crystal, symmetry, theory, result
rhombohedral intermetallic Sr4Pt2Zn, R-3m, ML-r2SCAN, ε2 at 0.75 eV excluding the intraband (Drude) term 38.7
hexagonal potassium silver molybdenum sulfide (KAgMo6S6), P-6, ML-r2SCAN, magnitude of the spin polarization at the Fermi level 5.9 %
orthorhombic Ti2Fe2CoPtAl2, Pmm2, ML-r2SCAN, product of resistivity and electron mean free path along the least favourable axis 36.7 ×10⁻¹⁶ Ω m²
YNi4Cs2, P42/mnm, ML-r2SCAN, ε2 at 5 eV excluding the intraband (Drude) term 2.86
tetragonal PbCd5BeIn8Se20, I-4, ML-r2SCAN+rVV10, cohesive energy of the solid 3.19 eV per atom
monoclinic sodium thallium potassium chloride (NaTl2KCl4), P2/m, ML-r2SCAN+rVV10, "predicted direct gap Eg,dir with spin-orbit coupling included 3.34 eV"
monoclinic La5O4(SeO3)2Br3, C2/m, ML-r2SCAN + SOC, r2SCAN band gap with spin-orbit coupling 4.11 eV
Ca4ScY3N8, R-3m, ML-r2SCAN, colour parameter L* 47.4